Estimated by a model fitted to DFT

According to ML-HSE06, the first-neighbour pair formed by the Be_In substitutional defect and the F_i defect in bixbyite In2O3 (remark: shallow levels aren't counted) has a transition level below conduction band (-1/-2) of 0.65 eV. At the ML-HSE06 level, the B_Hf-K_i complex in monoclinic HfO2 (remark: shallow levels aren't counted) shows a -1/-2 level, VBM-referenced of 5.07 eV. At the ML-HSE06 level, the N_i defect as a nearest neighbour of N at an interstitial site in wurtzite ZnO shows a charge-conserving binding energy for N_i(0) + N_i(0) → N_i–N_i(0) of 1.82 eV. At the surrogate r2SCAN level, Br_Ru–V_Ru pair in Ru (hcp) shows an activation energy for migration of 2.01 eV. At the ML-HSE06 level, a single N atom replacing P with the Fe_In substitutional defect as its nearest neighbour in ZB InP shows a binding energy for Fe_In(-1) + N_P(0) → Fe_In–N_P(-1) of 0.15 eV. According to ML-estimated HSE06, the B_Ga-C_i complex in zinc-blende GaAs has a binding energy (Fermi level at the conduction band's bottom) of 0.81 eV. At the ML-predicted HSE06 level, a single Hf atom replacing Ga and Cd occupying one Ga site side by side in zinc-blende GaSb shows a neutral-state association energy of 1 eV. According to surrogate HSE06, the 1NN complex of an interstitial Cr atom with one Hf atom in place of a host C atom in 4H-SiC (remark: shallow levels aren't counted) has a ε(0/-1) referenced to the valence band edge of 3.02 eV. At the ML-estimated HSE06 level, Cl on S's site next to interstitial Li in bulk 2H-MoS2 shows a binding energy (positive if they attract) (Cl_S(0) + Li_i(+1) + e⁻ → Cl_S–Li_i(0)) of 0.09 eV. At the estimated HSE06 level, a complex of substitutional Al on the Si sublattice and a vacant Si site in α-quartz SiO2 shows a binding energy (positive if they attract) (Al_Si(-1) + v_Si(-3) → Al_Si–v_Si(-4)) of -1.33 eV. At the surrogate HSE06 level, the first-neighbour pair formed by Ag at a site normally held by Si and the Cl_i defect in diamond cubic Si (space group Fd-3m) shows a binding energy associated with Ag_Si(-1) + Cl_i(+1) → Ag_Si–Cl_i(0) of 1.28 eV. At the ML-r2SCAN level, Cr on Ge moving with a neighbouring V_Ge [0] in Ge (diamond-cubic) shows a long-range migration barrier of 1.11 eV. According to ML-HSE06, a complex of C on the Si site and a C interstitial in ZrSiO4 (space group I41/amd) has a complex binding energy, C_Si(0) + C_i(0) → C_Si–C_i(0) of 2.32 eV. At the ML-r2SCAN level, Se_i with charge 0 in Al2O3 (space group R-3c) (corundum) shows a rate-limiting migration barrier of 1.57 eV. At the estimated HSE06 level, the C_N-O_i complex in wurtzite GaN (remark: shallow levels aren't counted) shows a ε(+4/+3) measured down from the conduction band edge of 3 eV. At the ML-predicted HSE06 level, S on O's site next to interstitial Cl in beta-Ga2O3 (space group C2/m) (remark: shallow levels aren't counted) shows a +3/+1 ionization level above the VBM of 1.41 eV. At the ML-estimated HSE06 level, diffusing W interstitials in the +2 charge state in In0.5Ga0.5As, with In and Ga in alternate (001) planes (the real alloy is mostly random) shows a kinetic barrier to long-range diffusion of 1.12 eV. According to ML-HSE06, Mg occupying one Zr site as a nearest neighbour of Cu substituting for Zr in HfZrO4 (space group Pc) (an ordered alloy) has an energy released by the reaction Cu_Zr(-2) + Mg_Zr(-2) → Cu_Zr–Mg_Zr(-4) of -0.22 eV. At the ML-predicted HSE06 level, Al on W's site next to Sr on W's site in bulk 2H-WS2 shows a binding energy (positive if they attract) (Fermi level at mid-gap) of 0.45 eV. At the ML-estimated r2SCAN level, Sb_C–V_C pair in TiC (space group Fm-3m) (rock-salt) shows a kinetic barrier to long-range diffusion of 4.92 eV. According to estimated HSE06, C substituting for O paired with S on the O sublattice at nearest-neighbour distance in m-ZrO2 has an energy gain upon C_O(+6) + S_O(+2) → C_O–S_O(+8) of -0.7 eV. According to estimated HSE06, the Mg_Ge-Li_i pair in rutile GeO2 has a pair binding energy at total charge +1 of 0.5 eV.